Machine-learning estimates, not calculations

At the surrogate r2SCAN+rVV10 level, WN (0001) grown on tetragonal MoO2 (101) shows a work of interfacial separation of 3.72 J/m^2.
According to surrogate r2SCAN+rVV10, YRh2 (110) grown on TaC (100) has a work of interfacial separation of 2.98 J/m^2.
At the surrogate r2SCAN+rVV10 level, PdTe (10-10) grown on NdB6 (111) shows a work of interfacial separation of 0.82 J/m^2.
According to surrogate r2SCAN+rVV10, Ru7B3 (10-10) grown on Si2CN4 (100) (remark: this method failed a lab check: work of separation) has a work of interfacial separation of 2.03 J/m^2.
At the surrogate r2SCAN+rVV10 level, Pb (111) grown on Cr (111) shows a work of interfacial separation of 2.22 J/m^2.
At the surrogate r2SCAN+rVV10 level, NbIr (110) grown on ScPdSb (100) (remark: this method failed a lab check: work of separation) shows a work of interfacial separation of 2.91 J/m^2.
According to surrogate r2SCAN+rVV10, Cmcm HfGe2(021) on Fddd TiGe2(111) has a work of interfacial separation of 1.55 J/m^2.
At the surrogate r2SCAN+rVV10 level, a film of Na (110) on orthorhombic perovskite-structured SrSnO3 (001) (remark: this method failed a lab check: a work of adhesion's change between two substrates) shows a work of separation (WoS) of 1.7 J/m^2.